LiAuF4 in C2/c, (100) surface by ML-r²SCAN → valence band maximum below the vacuum level 8.5 eV
bcc W(100)/scheelite-type CaZnF4(001) interface by ML-r2SCAN+rVV10 with HSE06 band edges (remark: this method failed a lab check) → n-SBH 1.6 eV
NdInO3 (neodymium indium oxide) in R3c by ML-r²SCAN → clamped-ion dielectric permittivity ε(∞) 4.4
amorphous MgO-SiO2-Ta2O5 (molar ratio 77.6:20.4:2) by ML-r²SCAN (remark: a learned potential made the glass) → estimated band gap E_g including band-tail states 3.9 eV
Mg3BeSe4 in I-42m, antisite Se on the Mg sublattice by ML-r2SCAN with HSE06 band edges (remark: further charges may be stable) → (1+/0) defect level above the top of the valence band 0.9 eV
TiV2Al(203) surface in P4/mmm by ML-r²SCAN → vacuum work function 4.0 eV
Ca2Cu2AsP in P-6m2 by ML-r²SCAN → estimated band gap E_g 0.0 eV
Sr3AlO4F in I4/mcm by ML-r²SCAN → effective mass of holes 2.1 m₀
amorphous Al2O3-B2O3-SrO-SiO2 (molar ratio 27.1:23.3:37.6:12) by ML-r2SCAN+rVV10 (remark: a learned potential made the glass) → ΔE_f -3.1 eV per atom
Bi13In2 in C2/m by ML-r2SCAN+rVV10 → estimated band gap E_g 0.0 eV
orthorhombic Sr2PdO3(001) on a cubic CdS(111)A substrate by ML-r2SCAN+rVV10 with HSE06 band edges → VBM of Sr2PdO3 relative to CdS 0.3 eV
Al2VO4 in Pma2 by ML-r2SCAN+U and HSE06 → static ε_r 9
EuCa2Zn3Se2O12 in P-1 by ML-HSE06 → estimated band gap E_g 0.5 eV
amorphous SrO-TeO2 (molar ratio 75:25) by ML-r2SCAN+rVV10 (remark: a learned potential made the glass) → Young's modulus of elasticity 48 GPa
amorphous Ti62La38 oxide by ML-r²SCAN (remark: a learned potential made the glass) → static dielectric constant 26
K4BeAs2 in R-3m, Be vacancy by ML-DD-RSH-CAM (remark: further charges may be stable) → (1+/0) defect level above the top of the valence band 1.1 eV